{"compound": "ZnxCd1−xSe (x = 0.4375)/Hg0.375Zn0.625S0.3125Te0.6875 heterojunction, strained to Zn0.625Cd0.375Se (001)", "method": "ML-HSE06 + SOC", "remark": "this method failed a lab check", "hole barrier from the first layer into the second [eV]": -0.88}
{"compound": "GaAs/Al0.5625Ga0.4375As0.3125P0.6875 heterojunction, strained to Ge (110)", "method": "ML-HSE06 + SOC", "remark": "this method failed a lab check", "hole barrier from the first layer into the second [eV]": 0.55}